Values estimated by a neural network for possibly hypothetical materials (not calculations).

Calculations on the TiCu2Al/CdS (0001) metal-semiconductor junction with ML-r2SCAN with HSE06 band edges (remark: this method failed a lab check) yield an electron barrier of -0.18 eV.
With ML-r2SCAN+U, we obtain for Mo1 Nb1 Ni1 O6 in P4_2nm an estimated band gap of 1.60 eV.
Calculations on Br1 Ge1 Se1 in R3m with ML-r2SCAN meta-GGA yield a mean electron mass of 0.49 m_e.
Calculations on interstitial H in BN in P63mc (in the growth that favours it most) with ML-r2SCAN with HSE06 band edges (remark: further charges may be stable) yield a formation energy with Fermi level in mid gap of 5.33 eV.
With ML-r2SCAN+rVV10, we obtain for the Sb (0001)–ML GeSe interface a unrelaxed work of separation of 0.36 J/m².
With ML-r2SCAN meta-GGA, we obtain for La in W at 400 K a free energy of segregation to grain boundaries of -2.63 eV.
Calculations on a Bi2 Cu9 In8(001) slab in I4/mmm with ML-r2SCAN meta-GGA yield an adsorption energy of O by r2SCAN of 1.56 eV.
With ML-r2SCAN meta-GGA, we obtain for Ga1 Ir1 Ru2 Sc4 in Pma2 a plasma frequency of 3.88 eV.
Calculations on a Cu1 Ge3 Ni4 Sc2(103) slab in P4mm with ML-RPBE yield an adsorption energy of CH3 by RPBE of 0.65 eV.
With ML-r2SCAN+rVV10 with HSE06 band edges, we obtain for a NbO (100) contact to Sb2Se3 (101) (remark: this method failed a lab check) an electron barrier of 0.65 eV.
Calculations on the AgNbO3/Ba0.5Ca0.5TiO3 interface on a (001) LaScO3 substrate with an ML model of a dielectric-dependent hybrid+SOC (remark: this method failed a lab check) yield a hole barrier from the first layer into the second of 0.51 eV.
With ML-HSE06+SOC, we obtain for the Si0.75Ge0.25/Si0.4375Ge0.5625 interface on a (001) Si0.5Ge0.5 substrate (remark: this method failed a lab check) a hole barrier from the first layer into the second of -0.21 eV.
Calculations on the Zn0.25Mg0.75S/AlP interface on a (001) GaAs substrate with ML-HSE06+SOC (remark: this method failed a lab check) yield an electron barrier from the first layer into the second of -0.57 eV.
Calculations on Ni2 O4 Ti1 in P-4n2 with ML-PBEsol+U (remark: without LO-TO splitting) yield a top optical phonon of 705 cm-1.
With ML-r2SCAN meta-GGA, we obtain for calcium pentafluoroaluminate in C2/c a static permittivity of 5.57.
With ML-r2SCAN with HSE06 band edges, we obtain for substitutional phosphorus on the silicon site (P_Si) in Ba1 N2 O2 Si2 in Pbcn (remark: further charges may be stable) a transition level above valence band (+1/0) of 4.36 eV.